Estimates, from a fitted model

# ML-estimated high-frequency dielectric constant; ML-estimated volume per atom [Å³]; ML-estimated bulk modulus [gigapascals]; ML-estimated thermal conductivity [W/m·K]; ML-estimated melting point T_m [K]
monoclinic Ag2 Cd1 Se2 (P2_1/c), 9.5, 22.2, 57, 0.418, 1112
H4 N10 Si6 Sr1, 3.68, 10.73, 110, 5.3, 1502
Ca1 O8 Sb2 Zr1, 3.85, 12.43, 140, 4.21, 1855
Al0.64In0.13Ga0.2116B0.0184N, 4.56, 11.12, 190, 10.1, 2133
N0.95O0.05, 1.96, 17.24, 3.9, 1.60, 96.4
triclinic Na0.9K0.1InMo2O8 (P-1), 3.38, 15.24, 43, 2.32, 1155
Ho2Se3 (diholmium triselenide), 6.8, 27.1, 60, 1.98, 1940
Fe1 S5 Ta2, 17.6, 18.35, 67, 3.14, 1493
ZnCu2SnSe0.74S3.26, 7.7, 20.5, 69, 2.81, 1233
orthorhombic IF (iodine(I) fluoride) (Cmc2_1), 4.36, 25.3, 12, 1.14, 346
Bi2 Cr1 S6, 11.7, 22.0, 39, 1.28, 1076
Ba1 Ca3 Te4, 5.7, 34.7, 38, 2.82, 1944
Br2 Cs1 K1, 2.48, 40.1, 14, 1.22, 908
tetragonal As1 O8 P1 Sc2 (I-4m2), 3.53, 11.02, 170, 8.3, 1745
Ga4 P12 Y1, 11.8, 19.13, 72, 3.46, 1215
B2 S4 Te1, 5.9, 21.2, 17, 2.79, 718